Rough figures, taken from calculations and perturbed at random

monoclinic zirconia [No. 14], nearest-neighbor Cl(O)–Ca(Zr) pair; approximate HSE06 (remark: the host may rearrange around Ca_Zr–Cl_O(+2); a lower state of Ca_Zr–Cl_O(+2) may be missing; the host may rearrange around Ca_Zr(0)); binding energy (positive if they attract) (Ca_Zr(0) + Cl_O(+2) → Ca_Zr–Cl_O(+2)) 1.21 eV
m-hafnium oxide, nearest-neighbor Ti(Hf)–In(Hf) pair; approximate HSE06; binding energy (positive if they attract) (between neutral defects) 0.36 eV
3C-SiC [F-43m], Al on Si's site next to C on Si's site; approximate HSE06; binding energy (positive if they attract) (Al_Si(-1) + C_Si(0) → Al_Si–C_Si(-1)) -0.39 eV
hexagonal La2O3 [P-3m1], Si on La's site next to Sr on La's site; approximate HSE06 (remark: the host may rearrange around Si_La–Sr_La(+2); the host may rearrange around Sr_La(+1)); binding energy (positive if they attract) (Si_La(+1) + Sr_La(+1) → Si_La–Sr_La(+2)) 0.94 eV
β-Ga2O3 [C2/m], In on Ga's site next to a vacancy of Ga; approximate HSE06 (remark: In_Ga–v_Ga can rearrange into a lower defect; the host may rearrange around v_Ga(-2); v_Ga can rearrange into a lower defect); binding energy (positive if they attract) (In_Ga(0) + v_Ga(-2) → In_Ga–v_Ga(-2)) 0.2 eV
zircon-type hafnium silicate, nearest-neighbor N(O)–La(Hf) pair; approximate HSE06; binding energy (positive if they attract) (La_Hf(-1) + N_O(0) → La_Hf–N_O(-1)) -0.13 eV
alpha-quartz silica [No. 154], nearest-neighbor Ga(Si)–C(O) pair; approximate HSE06 (remark: C_O–Ga_Si can rearrange into a lower defect); binding energy (positive if they attract) (between neutral defects) 3.05 eV
alpha-Al2O3 [R-3c], Ca on Al's site next to Mg on Al's site; approximate HSE06; binding energy (positive if they attract) (Ca_Al(0) + Mg_Al(0) → Ca_Al–Mg_Al(0)) 1.48 eV
α-gallium nitride, nearest-neighbor P(N)–As(N) pair; approximate HSE06; binding energy (positive if they attract) (As_N(+1) + P_N(0) → As_N–P_N(+1)) 0.68 eV
wurtzite aluminum nitride, nearest-neighbor Li(Al)–Hf(Al) pair; approximate HSE06; binding energy (positive if they attract) (Hf_Al(+1) + Li_Al(0) → Hf_Al–Li_Al(+1)) 0.6 eV